{"compound": "Na5Cd4ReO10", "space_group": "C2/m, No. 12", "system": "(151) slab", "method": "ML-r2SCAN+rVV10", "E_vac − E_VBM [eV]": 4.53}
{"compound": "CdSnAsP", "space_group": "I2_12_12_1, No. 24", "system": "(013) slab", "method": "ML-r²SCAN", "E_vac − E_VBM [eV]": 5.19}
{"compound": "Ag2CaSiS4", "space_group": "I-42m, No. 121", "system": "(001) slab", "method": "ML-r2SCAN+rVV10", "E_vac − E_VBM [eV]": 5.46}
{"compound": "NaMgBO3", "space_group": "C2/c, No. 15", "system": "(011) slab", "method": "ML-r²SCAN", "E_vac − E_VBM [eV]": 4.73}
{"compound": "BaPtW3I7Cl4", "space_group": "I4/mcm, No. 140", "system": "(001) slab", "method": "ML-r²SCAN", "E_vac − E_VBM [eV]": 5.85}
{"compound": "POF3", "space_group": "P2_1/c, No. 14", "system": "(100) slab", "method": "ML-r2SCAN+rVV10", "E_vac − E_VBM [eV]": 9.44}
{"compound": "Sr6Ca2MgTe9", "space_group": "P-3m1, No. 164", "system": "(0001) slab", "method": "ML-r2SCAN+rVV10", "E_vac − E_VBM [eV]": 5.34}
{"compound": "Ba6Zn7F26", "space_group": "C2/m, No. 12", "system": "(010) slab", "method": "ML-r²SCAN", "E_vac − E_VBM [eV]": 7.43}
{"compound": "Ti2ZrO6", "space_group": "P-31m, No. 162", "system": "(0001) slab", "method": "ML-r2SCAN+rVV10", "E_vac − E_VBM [eV]": 8.31}
{"compound": "Cu3As2O8", "space_group": "I4122", "system": "(101) surface", "method": "ML-r²SCAN", "E_vac − E_VBM [eV]": 6.79}
{"compound": "BeSnAsP", "space_group": "Cc", "system": "(010) surface", "method": "ML-r2SCAN+rVV10", "E_vac − E_VBM [eV]": 5.31}
{"compound": "AuCd2AlS4", "space_group": "Cm, No. 8", "system": "(010) slab", "method": "ML-r²SCAN", "E_vac − E_VBM [eV]": 5.76}
{"compound": "ZnGa2SiN4", "space_group": "P-1", "system": "(10-2) surface", "method": "ML-r²SCAN", "E_vac − E_VBM [eV]": 5.57}
{"compound": "CsDyCdS3", "space_group": "Cmcm, No. 63", "system": "(010) slab", "method": "ML-r²SCAN", "remark": "4f levels left out", "E_vac − E_VBM [eV]": 3.33}
{"compound": "Sr2UF8", "space_group": "C2/m", "system": "(001) surface", "method": "ML-r2SCAN+rVV10", "E_vac − E_VBM [eV]": 5.18}
{"compound": "Sr2HfPoB2O6", "space_group": "P2_1/c, No. 14", "system": "(100) slab", "method": "ML-r²SCAN", "E_vac − E_VBM [eV]": 4.50}
{"compound": "Ca2Ag4Sn3Se6S3", "space_group": "P-1, No. 2", "system": "(21-2) slab", "method": "ML-r²SCAN", "E_vac − E_VBM [eV]": 5.29}
{"compound": "Er4Hf3O12", "space_group": "P-1", "system": "(1-21) surface", "method": "ML-r²SCAN", "remark": "4f levels left out", "E_vac − E_VBM [eV]": 6.35}
{"compound": "Ba2RhO5", "space_group": "Pnma, No. 62", "system": "(001) slab", "method": "ML-r²SCAN", "E_vac − E_VBM [eV]": 3.91}
{"compound": "Ba3(AsO4)2", "space_group": "R-3m, No. 166", "system": "(10-11) slab", "method": "ML-r²SCAN", "E_vac − E_VBM [eV]": 4.85}
{"compound": "Ca2AuO3", "space_group": "Cmcm, No. 63", "system": "(100) slab", "method": "ML-r2SCAN+rVV10", "E_vac − E_VBM [eV]": 3.87}
{"compound": "CdCl2", "space_group": "Fd-3m, No. 227", "system": "(311) slab", "method": "ML-r²SCAN", "E_vac − E_VBM [eV]": 7.63}
{"compound": "GaSiCN", "space_group": "P3m1", "system": "(11-20) surface", "method": "ML-r²SCAN", "E_vac − E_VBM [eV]": 5.52}
{"compound": "Rb2TiF6", "space_group": "P6_3mc, No. 186", "system": "(10-13) slab", "method": "ML-r²SCAN", "E_vac − E_VBM [eV]": 8.55}
{"compound": "Mg3BeSe4", "space_group": "Pmn21", "system": "(100) surface", "method": "ML-r2SCAN+rVV10", "E_vac − E_VBM [eV]": 6.51}
{"compound": "Ga2MoO5", "space_group": "P21/m", "system": "(121) surface", "method": "ML-r²SCAN", "E_vac − E_VBM [eV]": 5.44}
{"compound": "CaGa2SiP4", "space_group": "I-42m, No. 121", "system": "(101) slab", "method": "ML-r²SCAN", "E_vac − E_VBM [eV]": 4.61}
{"compound": "Ca5GeP2", "space_group": "C2/c, No. 15", "system": "(110) slab", "method": "ML-r2SCAN+rVV10", "E_vac − E_VBM [eV]": 2.65}
{"compound": "Li3YS3", "space_group": "R-3, No. 148", "system": "(12-32) slab", "method": "ML-r²SCAN", "E_vac − E_VBM [eV]": 5.42}
{"compound": "VO[AlO2F(OH)]", "space_group": "P2_12_12_1, No. 19", "system": "(011) slab", "method": "ML-r2SCAN+U+rVV10", "E_vac − E_VBM [eV]": 8.02}
{"compound": "Ge2B2O7", "space_group": "P-1, No. 2", "system": "(001) slab", "method": "ML-r²SCAN", "E_vac − E_VBM [eV]": 8.04}
{"compound": "Rb3TlV2Co2O11", "space_group": "P2_12_12, No. 18", "system": "(010) slab", "method": "ML-r²SCAN", "E_vac − E_VBM [eV]": 4.87}